{"formula": "Ba3Al6Ge2O16", "sg": "C2, #5", "case": "Ge_i migration, ion charge: 2, path: the easiest", "xc": "ML-r²SCAN on a learned potential's paths", "migration energy ΔE_m [eV]": 0.91}
{"formula": "MgZn15O16", "sg": "Cm, #8", "case": "oxygen vacancy hopping, ion charge: 2, path: the easiest", "xc": "ML-r²SCAN on a learned potential's paths", "migration energy ΔE_m [eV]": 1.44}
{"formula": "Sc3Au", "sg": "Immm, #71", "case": "Au_i migration, path: the easiest", "xc": "ML-r²SCAN on a learned potential's paths", "migration energy ΔE_m [eV]": 0.73}
{"formula": "Li2UO4", "sg": "I4/mmm, #139", "case": "oxygen vacancy hopping, ion charge: -2, path: the easiest", "xc": "ML-HSE06 on a learned potential's paths", "migration energy ΔE_m [eV]": 0.54}